Estimates from a network trained on simulations for real and hypothetical materials (not first-principles results).

ML-r²SCAN gives the Ba5Lu2Sn3O14(0001) surface [R-3c] an IP of 3.91 eV.
ML-r²SCAN+U+rVV10 predicts that the nickel nitrate(010) surface [P-1] has an IP of 7.78 eV.
ML-r²SCAN+rVV10 predicts that the (100) surface of Rb2LiNbTe4 [P21/c] has an IP of 4.72 eV.
ML-r²SCAN+rVV10 gives the Li2ZnSiS4(102) surface [I-42m] an IP of 6.03 eV.
ML-r²SCAN gives the LaSbO3(100) surface [Pnma] an IP of 5.29 eV.
ML-r²SCAN+rVV10 gives the (0001) surface of KTh2P3 [P-3m1] an IP of 1.91 eV.
ML-r²SCAN+rVV10 gives the YMgPO(0001) surface [R-3m] an IP of 3.60 eV.
ML-r²SCAN predicts that the (100) surface of SrSe [P213] has an IP of 4.72 eV.